# Properties predicted by machine learning for possibly hypothetical materials

ScMnAu4 (Pccn) by ML-DFT (r2SCAN) → R(450 nm) 45.8 %
Ta2Ni3Pt4 (C2/m) by ML-DFT (r2SCAN) → R(450 nm) 56.6 %
ScZrPtGa (Amm2) by ML-DFT (r2SCAN) → R(450 nm) 48.0 %
FeCo2SbN2 (Pmmm) by ML-DFT (r2SCAN) → R(450 nm) 51.1 %
Ca4AuAl3 (P4/mmm) by ML-DFT (r2SCAN) → R(450 nm) 54.6 %
Ba3Sb (Pm-3m) by ML-r²SCAN+rVV10 → R(450 nm) 37.2 %
NbVIrPt (Pmmm) by ML-DFT (r2SCAN) → R(450 nm) 59.5 %
Sr4AcO5 (I4) by ML-DFT (r2SCAN) → R(450 nm) 5.0 %